These notes report only estimates from a machine-learned model of what the named methods would give, not calculations or measurements. Some random noise has been added.

This section concerns interstitial Fe at the TiAl2/Si(001) interface (remark: an idealized interface), whose interface segregation energy (lowest-energy interface site minus semiconductor bulk site) in surrogate r2SCAN is -2.40 eV.
The table lists the surrogate HSE06 binding energy (drop in energy from two distant neutral defects to one neutral pair) for substitutional Zr paired with a single Na atom replacing Si at nearest-neighbour distance in Si (Fd-3m) as 2.6 eV.
The surrogate r2SCAN prediction for the dopant segregation energy of As substituting for Si located at the Si(001)/LaC2 (relaxed from COD 4124622) boundary (remark: an idealized interface) is -1.2 eV.
Our surrogate HSE06 estimate of the binding energy for the 1NN complex of Re on a host lattice site with O at a site normally held by Ge in Ge (remark: all defects neutral) is 2.1 eV.
What does surrogate HSE06 give for the pairwise binding energy of an interstitial Zr atom and Cr substituting for Cu side by side in cuprite Cu2O (remark: all defects neutral)? about 0.8 eV.
Within surrogate HSE06, the binding energy of the added interstitial for a dopant-vacancy complex of composition C2V in Si with one N atom in an interstitial position attached (remark: all defects neutral) comes to 2.8 eV.
If surrogate r2SCAN is used for the Bi(0001)/YVO4(100) (zircon structure) stack with 12.0 atoms of F per square nanometre between the layers (remark: not checked against measurements), the resulting work of separation after relaxation is 0.8 J/m2.
In surrogate r2SCAN, the film-substrate work of separation (including relaxation, with the impurity remaining on the surface where it is more stable) associated with VN(110) (rock salt structure) covered first with a sheet density of 8.4e14 C atoms per cm² and then with Cr(110) (remark: not checked against measurements) is about 2.8 J/m2.
For reference, the surrogate r2SCAN dopant segregation energy (positive if the dopant prefers the semiconductor interior to every interface site) for the Cu_i defect at the interface that SiGe(110) forms with NiSi2 (fluorite type) (remark: an idealized interface) is -1.49 eV.
With the surrogate r2SCAN+rVV10 functional, the film-substrate work of separation (including relaxation, with the impurity remaining on the surface where it is more stable) for CuAu(101)/ZnF2(110) (rutile structure) with 0.20 ML of Cl between film and substrate (remark: this method failed a lab check: a work of adhesion's change between two substrates) works out to 0.6 J/m².
Evaluating the incremental interstitial binding energy for a vacancy decorated with three B on adjacent substitutional sites in Si (Fd-3m) after capturing an interstitial Ru atom (remark: all defects neutral) with surrogate HSE06 gives 3.5 eV.
